Values estimated by a neural network for real and hypothetical materials (not first-principles results).

amorphous GeAsSeS (atomic ratio Ge:As:Se:S = 29:7:21:43) / ML-r2SCAN+D3 (remark: a learned potential made the glass) / energy of formation -0.20 eV per atom
amorphous Si52Ba29Al19 oxynitride with 20% N / ML-r2SCAN (remark: a learned potential made the glass) / energy of formation -2.69 eV per atom